- NbV5Rh2 [P-4m2, #115]: ML-DFT-r2SCAN free-carrier plasma frequency 3.71 eV
- LiSrPd2As2 [P-3m1, #164]: ML-DFT-r2SCAN estimated energy band gap 0.00 eV